Machine-learning estimates, not calculations

Compound & Case & Functional & Remark & Result \\
\hline
wurtzite GaN & Cu_i-N_i complex & surrogate HSE06 & shallow levels aren't counted & transition level above valence band (+2/+1) 1.1 eV \\
tetragonal GeO2 & Al_Ge-Si_Ge complex & estimated HSE06 & shallow levels aren't counted & location of ε(0/-1) above the valence band edge 0.38 eV \\
polar orthorhombic HfO2 & Al on Hf's site next to Fe on Hf's site & ML-HSE06 & shallow levels aren't counted & -1/-2 charge-state transition energy above the VBM 1.64 eV \\
litharge-type SnO & C_Sn-N_i pair & ML-HSE06 & shallow levels aren't counted & ε(+1/-1) − E_V 0.57 eV \\
corundum (Al2O3) & P on Al's site next to Zn on Al's site & ML-predicted HSE06 & shallow levels aren't counted & -3/-5 ionization level above the VBM 7.74 eV \\
4H-SiC & aluminum on the silicon site next to iron on the silicon site & estimated HSE06 & shallow levels aren't counted & energy of the 0/-1 transition above the valence band top 0.8 eV \\
monoclinic ZrO2 & Cl on O's site next to W on Zr's site & surrogate HSE06 & shallow levels aren't counted & location of ε(0/-1) above the valence band edge 4.74 eV \\
α-quartz SiO2 & nearest-neighbor pair of nitrogen replacing an oxygen atom and barium substituting for silicon & ML-HSE06 & shallow levels aren't counted & ε(0/-1) referenced to the valence band edge 3.07 eV \\